Crystal	Symmetry	Theory	Compression modulus [GPa]
Mn2Pd5Al intermetallic	Cmmm	ML-r2SCAN	160
H8 Mn3 O12 Pt1	P-1	ML-r2SCAN+rVV10	76
Mg5Al3CuO17	Pc	ML-r2SCAN+U	155
lanthanum hafnium nitride La10Hf4N3	I4/mmm	ML-r2SCAN+rVV10	58
cerium manganese copper phosphide Ce2Mn3Cu9P7	C2	ML-r2SCAN	112
Cu6Au2Zn intermetallic	C2/m	ML-r2SCAN	153
Sc8Zr intermetallic	Fmm2	ML-r2SCAN	57
scandium rhodium antimonide Sc2Rh2Sb	P4/mbm	ML-r2SCAN	129
Ca(NO2)2·H2O	P2_1	ML-r2SCAN	33.2
MoRh3Ti12 intermetallic	R-3	ML-r2SCAN	152
PdCu2Ga intermetallic	P6_3/mmc	ML-r2SCAN	154
TiNi4Ga3 intermetallic	Im-3m	ML-r2SCAN	179
As2 Cs3 O6 Sr1	P-3m1	ML-r2SCAN	36.5
CaZnGa2 intermetallic	Cmcm	ML-r2SCAN	59
manganese tin platinum oxide Mn2Sn10PtO17	R-3m	ML-r2SCAN+U+rVV10	97
calcium cadmium sulfide Ca4CdS5	Cmc2_1	ML-r2SCAN	50.2